Machine-learning estimates, not calculations

compound  space group  system  theory  remark  result
beta-N4Si3  -  vanadium at an interstitial site paired with P at the N position  surrogate HSE06  shallow levels aren't counted  (+3/+2) thermodynamic transition level above the valence band edge 0.13 eV
A-La2O3  -  Mg_La-Mg_La associate  surrogate HSE06  shallow levels aren't counted  (0/-2) thermodynamic transition level above the valence band edge 1.11 eV
zinc blende Si0.5Ge0.5  -  N_i-K_i associate, chemically ordered alloy  estimated HSE06  shallow levels aren't counted  (+1/0) thermodynamic transition level above the valence band edge 0.1 eV
monoclinic HfO2  -  Zr_Hf-Te_O associate  estimated HSE06  shallow levels aren't counted  (-1/-2) thermodynamic transition level above the valence band edge 5.36 eV
α-quartz O2Si  -  H_i-Cu_i associate  ML-predicted HSE06  shallow levels aren't counted  (+3/+2) thermodynamic transition level above the valence band edge 0.67 eV
wurtzite GaN  P63mc  F_i-V_N associate  surrogate HSE06  shallow levels aren't counted  (+2/0) thermodynamic transition level above the valence band edge 1.19 eV
monoclinic O2Zr  P21/c  Be_i-Re_Zr associate  ML-estimated HSE06  shallow levels aren't counted  (+3/+2) thermodynamic transition level above the valence band edge 3.27 eV
α-Al2O3  R-3c  Sn_Al-Mg_Al associate  estimated HSE06  shallow levels aren't counted  (+1/0) thermodynamic transition level above the valence band edge 0.27 eV